{"formula": "LaFeO3", "sg": "Pnma", "case": "(121) surface", "xc": "ML-r2SCAN+U", "ionization potential [eV]": 5.69}